Task: estimate the ML-r2SCAN with HSE06 band edges result for a C_N center in BiCa₃N (Pm3̄m, No. 221) (defect formation energy minimized over growth conditions) (remark: further charges may be stable).
Answer: defect formation energy E^f for a mid-gap Fermi level 1.09 eV